Surrogate-model predictions

With estimated r2SCAN+rVV10, we obtain for Pm-3m Po (100)/P63/mcm Zr5Si3 (10-10) a W_sep of 2.44 J m⁻². With estimated r2SCAN+rVV10, we obtain for Fm-3m YH2 (111)/P63/mmc La (0001) a W_sep of 1.75 J m⁻². With estimated r2SCAN+rVV10, we obtain for Cmcm InVO4(010) on P63/mmc InGaO3(0001) a W_sep of 1.79 J m⁻². Calculations on Im-3m Ta (100)/I41/a HfGeO4 (001) with estimated r2SCAN+rVV10 (remark: this method failed a lab check: work of separation) yield a W_sep of 2.87 J m⁻².